1. ZrCo7As2 in I4/mmm: ML-DFT (r2SCAN) stiffness matrix element C44 84.9 GPa